Machine-learning estimates, not calculations

- monoclinic HfO2, Cd on the Hf sublattice directly beside Cu at an interstitial site: surrogate HSE06 (remark: shallow levels aren't counted) thermodynamic charge transition level (-1/-3) from the valence band 5.25 eV
- diamond cubic Si (Fd-3m), nitrogen replacing a silicon atom paired with a Be_i interstitial: estimated HSE06 (remark: shallow levels aren't counted) E(+1/-1) − E_VBM 1.02 eV
- bulk 2H-WS2, nearest-neighbor pair of a strontium atom occupying a tungsten site and a Cl_S substitution: ML-HSE06 (remark: shallow levels aren't counted) +1/0 ionization level above the VBM 0.06 eV
- germanium, F_i defect in the first coordination shell of a single Sn atom replacing Ge: estimated HSE06 (remark: shallow levels aren't counted) position of the +1/-1 level above the VBM 0.12 eV
- zinc-blende GaAs (F-43m), H_i-Mn_i complex: ML-estimated HSE06 (remark: shallow levels aren't counted) +1/0 ionization level above the VBM 0.63 eV
- zircon, ZrSiO4, Al on the Zr site paired with Sn replacing a Zr atom: estimated HSE06 (remark: shallow levels aren't counted) 0/-1 level, VBM-referenced 0.83 eV
- θ-Al2O3, Ag_Al-Ca_Al pair: ML-HSE06 (remark: shallow levels aren't counted) +1/0 level, VBM-referenced 0.58 eV
- zinc-blende AlAs, Nb_Al-V_Al pair: ML-estimated HSE06 (remark: shallow levels aren't counted) transition level above valence band (-2/-3) 2.01 eV
- β-Ga2O3, nearest-neighbour pair of the Na_Ga substitutional defect and the O_i defect: surrogate HSE06 (remark: shallow levels aren't counted) energy of the 0/-1 transition above the valence band top 1.3 eV
- zinc-blende ZnTe, W on the Zn sublattice paired with a vacancy on the Zn sublattice at nearest-neighbour distance: ML-estimated HSE06 (remark: shallow levels aren't counted) thermodynamic charge transition level (0/-1) from the valence band 1.06 eV
- zinc-blende GaP, 1NN complex of a single K interstitial with Si at a site normally held by Ga: surrogate HSE06 (remark: shallow levels aren't counted) transition level above valence band (+2/0) 2.1 eV
- zinc-blende ZnS, Sr on Zn's site next to Ta on Zn's site: ML-predicted HSE06 (remark: shallow levels aren't counted) transition level above valence band (+1/0) 2.87 eV
- zinc-blende BAs, K_B substitutional defect immediately neighbouring Lu on the B sublattice: estimated HSE06 (remark: shallow levels aren't counted) thermodynamic charge transition level (+1/0) from the valence band 0.09 eV
- 4H-SiC, substitutional Cd on the Si sublattice paired with an extra, interstitial C atom: ML-predicted HSE06 (remark: shallow levels aren't counted) ε(+2/+1) above the valence band maximum 0.39 eV
- A-type La2O3, fluorine replacing an oxygen atom paired with a C_i interstitial: ML-estimated HSE06 (remark: shallow levels aren't counted) transition level above valence band (+1/-1) 3.38 eV
- β-Si3N4, Y substituting for Si immediately neighbouring La at a site normally held by Si: ML-HSE06 (remark: shallow levels aren't counted) transition level above valence band (+1/0) 0.55 eV
- monoclinic ZrO2 (P21/c), Na_Zr substitutional defect with substitutional Ti on the Zr site as its nearest neighbour: ML-HSE06 (remark: shallow levels aren't counted) +1/-1 level relative to the VBM 0.67 eV
- 2H-WSe2, Sc on W's site next to interstitial H: ML-estimated HSE06 (remark: shallow levels aren't counted) E(0/-1) − E_VBM 0.31 eV
- InGaZnO4 (P2/m), La on In's site next to Zn on Ga's site, an ordered alloy: surrogate HSE06 (remark: shallow levels aren't counted) transition level above valence band (+1/0) 0.22 eV
- wurtzite GaN, W on Ga's site next to Zn on Ga's site: estimated HSE06 (remark: shallow levels aren't counted) +1/0 charge-state transition energy above the VBM 2.36 eV
- wurtzite BeO, extra Cr atom between lattice sites and substitutional Mo on the Be site on neighbouring sites: ML-predicted HSE06 (remark: shallow levels aren't counted) (-2/-3) level measured from the valence band maximum 9.18 eV
- quartz (SiO2) (P3221), Be substituting for Si as a nearest neighbour of Li occupying one Si site: surrogate HSE06 (remark: shallow levels aren't counted) ε(-4/-5) − E_V 5.56 eV
- bixbyite In2O3, Lu on the In sublattice as a nearest neighbour of interstitial O: ML-HSE06 (remark: shallow levels aren't counted) E(0/-2) − E_VBM 2.47 eV
- Hf0.5Zr0.5O2 in hafnia's polar orthorhombic form, with Hf and Zr in alternate (001) planes, In_Zr-S_O pair: surrogate HSE06 (remark: shallow levels aren't counted) E(+7/+5) − E_VBM 0.63 eV
- bixbyite Y2O3, nearest-neighbour configuration of a single N atom replacing O and Mn on the Y sublattice: ML-estimated HSE06 (remark: shallow levels aren't counted) transition level above valence band (-2/-3) 5.64 eV
- diamond, Nb on C's site next to interstitial C: ML-estimated HSE06 (remark: shallow levels aren't counted) E(0/-1) − E_VBM 3.28 eV
- hexagonal BN, Sn on B's site next to Zn on B's site: estimated HSE06 (remark: shallow levels aren't counted) transition level above valence band (+1/0) 0.93 eV
- tetragonal SrTiO3, Re on the Ti sublattice as a nearest neighbour of an extra Cr atom between lattice sites: surrogate HSE06 (remark: shallow levels aren't counted) position of the +4/+3 level above the VBM 2.01 eV
- 2H-MoS2 (P63/mmc), 1NN complex of a single Be atom replacing Mo with W at a site normally held by Mo: surrogate HSE06 (remark: shallow levels aren't counted) transition level above valence band (0/-1) 0.25 eV
- wurtzite ZnO, first-neighbour pair formed by one P atom in place of a host Zn atom and one Li atom in an interstitial position: ML-estimated HSE06 (remark: shallow levels aren't counted) ε(+4/+2) above the valence band maximum 1.31 eV
- cubic Sc2O3, V_Sc-V_Sc pair: ML-estimated HSE06 (remark: shallow levels aren't counted) -3/-4 level, VBM-referenced 2.71 eV
- SiGe, ordered as zinc blende (the real alloy is random), Mg at a site normally held by Si adjacent to P substituting for Ge: ML-estimated HSE06 (remark: shallow levels aren't counted) E(0/-1) − E_VBM 0.08 eV